These calculated values have been blurred a little, so none is exact

With approximate HSE06, we obtain for Y substituting Zr and migrating via a Zr vacancy in the -5 charge state in ZrO2 (P21/c) (monoclinic) (remark: The guest and the vacancy have formal charges of one sign, so they may repel, and be kept together only by the definition) a migration barrier (along [0 0 1]) of 2.82 eV. With approximate r2SCAN, we obtain for As migration by the interstitial mechanism in BN (P63/mmc) (hexagonal, charge -1) a migration barrier (within the (0 0 1) plane) of 0.02 eV.